Q: What does ML-DFT-HSE06 give for the (11-2) surface of SrGe(PO4)2 in C2/m (from the bulk band edges)?
A: The ionization energy is 9.10 eV.

Q: What does ML-DFT-HSE06 give for NaFeW₂O₈(111̄) in P2/c (from the bulk band edges)?
A: The ionization energy is 8.71 eV.

Task: estimate the ML-r2SCAN+U result for Ti₂SnO₆(101) in I4₁/amd (from the bulk band edges).
Answer: ionization energy 7.60 eV

Q: What does ML-r2SCAN+rVV10 give for Li₂NpPuS₄(001) in P2/m (from the bulk band edges)?
A: The ionization energy is 3.45 eV.

Q: What does ML-r2SCAN+rVV10 give for the (010) surface of C14H6Br2O2 in P-1 (from the bulk band edges)?
A: The ionization energy is 5.50 eV.

Task: estimate the ML-DFT-HSE06 result for CaPb₂TeO₆(100) in P4₂/nnm (from the bulk band edges).
Answer: ionization energy 6.41 eV

Q: What does ML-r2SCAN+rVV10 give for Ba₃P₂Se₈(101̄1) in P3̄m1 (from the bulk band edges)?
A: The ionization energy is 4.97 eV.

Q: What does ML-r2SCAN+rVV10 give for PbAc₂S₄(110) in I4̄2d (from the bulk band edges)?
A: The ionization energy is 5.39 eV.

Q: What does ML-r2SCAN+rVV10 give for the (101) surface of Ca4SnTe5 in I4/m (from the bulk band edges)?
A: The ionization energy is 4.46 eV.

Q: What does ML-r2SCAN+rVV10 give for the (20-1) surface of CaBi2F8 in C2/m (from the bulk band edges)?
A: The ionization energy is 7.88 eV.

Q: What does ML-DFT-r2SCAN give for a (100)-oriented surface of AgSnO(PO₄) in C2/c (from the bulk band edges)?
A: The ionization energy is 6.22 eV.

Q: What does ML-DFT-HSE06 give for Ca₂Si(100) in Pnma (from the bulk band edges)?
A: The ionization energy is 2.41 eV.

Task: estimate the ML-r2SCAN+rVV10 result for CaLa₂Se₄(211) in I4̄2d (from the bulk band edges).
Answer: ionization energy 5.06 eV

Q: What does ML-DFT-HSE06 give for the (102) surface of RbCaTaS4 in Pnma (from the bulk band edges)?
A: The ionization energy is 6.14 eV.

Task: estimate the ML-DFT-r2SCAN result for Ba₃BiAlO₆(100) in P2₁/c (from the bulk band edges).
Answer: ionization energy 4.39 eV

Task: estimate the ML-DFT-HSE06 result for the (013) surface of MgY2CuO5 in Pnma (from the bulk band edges).
Answer: ionization energy 6.16 eV

Q: What does ML-DFT-r2SCAN give for Si₄SO₅(201̄) in C2 (from the bulk band edges)?
A: The ionization energy is 6.81 eV.

Task: estimate the ML-DFT-HSE06 result for Ba₂Cu₃VS₆(010) in C2/c (from the bulk band edges).
Answer: ionization energy 5.04 eV

Task: estimate the ML-DFT-HSE06 result for RuS₂(201) in Pa3̄ (from the bulk band edges).
Answer: ionization energy 6.30 eV

Q: What does ML-DFT-r2SCAN give for ZnInAsS(011̄2) in R3m (from the bulk band edges)?
A: The ionization energy is 4.96 eV.

Task: estimate the ML-DFT-r2SCAN result for β-Cu₂As₂O₇(111) (from the bulk band edges).
Answer: ionization energy 7.26 eV

Q: What does ML-DFT-HSE06 give for InTaO₄(001) in P2/c (from the bulk band edges)?
A: The ionization energy is 8.25 eV.

Task: estimate the ML-r2SCAN+rVV10 result for Sr₂MgBi₂(101̄0) in P3̄m1 (from the bulk band edges).
Answer: ionization energy 2.79 eV

Task: estimate the ML-DFT-HSE06 result for Bi₃SbS₆(001) in Cm (from the bulk band edges).
Answer: ionization energy 6.17 eV

Task: estimate the ML-DFT-HSE06 result for K₄Ni₃Si₁₂P₈(221) in Pm3̄n (from the bulk band edges).
Answer: ionization energy 4.21 eV

Q: What does ML-r2SCAN+rVV10 give for Sr₅Ga₂P₆(311) in F222 (from the bulk band edges)?
A: The ionization energy is 3.69 eV.

Task: estimate the ML-DFT-HSE06 result for ZnZrO₃(0001) in R3m (from the bulk band edges).
Answer: ionization energy 7.25 eV

Q: What does ML-DFT-HSE06 give for FeAc₆H₂O₄N₂·2H₂O(001) in P1̄ (from the bulk band edges)?
A: The ionization energy is 3.88 eV.

Task: estimate the ML-r2SCAN+rVV10 result for SO₂(010) in C2/c (from the bulk band edges).
Answer: ionization energy 7.70 eV

Task: estimate the ML-DFT-HSE06 result for the (010) surface of RbTl3O2 in Ibam (from the bulk band edges).
Answer: ionization energy 4.06 eV

Q: What does ML-DFT-HSE06 give for CaMn₂F₆(001) in I4/mmm (from the bulk band edges)?
A: The ionization energy is 7.29 eV.

Q: What does ML-DFT-r2SCAN give for BaZrO₃(100) in Pnma (from the bulk band edges)?
A: The ionization energy is 6.32 eV.